Surrogate-model predictions

w-AlN, substitutional Sn on the Al site paired with an extra Mn atom between lattice sites at nearest-neighbour distance by ML-predicted HSE06 → fixed-charge binding energy for Sn_Al(+1) + Mn_i(0) → Sn_Al–Mn_i(+1) 0.29 eV
diamond cubic Si, Au on Si's site next to Zn on Si's site by ML-estimated HSE06 → fixed-charge binding energy (q = -2) 1.12 eV
cubic GaAs, complex of Y at a site normally held by Ga and Hf occupying one Ga site at nearest-neighbour separation by ML-HSE06 → charge-conserving binding energy for Hf_Ga(+1) + Y_Ga(0) → Hf_Ga–Y_Ga(+1) 0.02 eV
β-Si3N4, Ta on Si's site next to interstitial K by surrogate HSE06 → binding energy (positive if they attract) (Fermi level at the valence band's top) -0.3 eV